Machine-learning estimates, not calculations

[ML-estimated HSE06] alpha-Al₂O₃, lithium–nitrogen complex (Li_Al–Nᵢ) (remark: shallow levels aren't counted): donor level (+/0) above E_v = 1.39 eV
[ML-predicted HSE06] ferroelectric orthorhombic HfO₂, carbon–silicon complex (C_Hf–Si_O) (remark: shallow levels aren't counted): transition level (2+/0) above E_v = 3.3 eV
[estimated HSE06] β-Si₃N₄, silver–manganese complex (Ag_Si–Mnᵢ) (remark: shallow levels aren't counted): double acceptor level (-/2-) above E_v = 2.94 eV
[estimated HSE06] diamond cubic Si, phosphorus–manganese complex (P_Si–Mnᵢ) (remark: shallow levels aren't counted): double donor level (2+/+) above E_v = 0.54 eV
[ML-HSE06] 4H-SiC (P63mc), O on C's site next to Sn on C's site (remark: shallow levels aren't counted): transition level (2+/0) above E_v = 1.84 eV
[surrogate HSE06] zinc-blende GaAs, silver–sodium complex (Ag_Ga–Naᵢ) (remark: shallow levels aren't counted): acceptor level (0/-) above E_v = 0.24 eV
[ML-predicted HSE06] bixbyite In2O3 (Ia-3), Li on In's site next to N on O's site (remark: shallow levels aren't counted): donor level (+/0) above E_v = 2.4 eV
[surrogate HSE06] HfSiO₄ (I4₁/amd), copper–zinc complex (Cu_Si–Zn_Si) (remark: shallow levels aren't counted): double acceptor level (-/2-) above E_v = 1.77 eV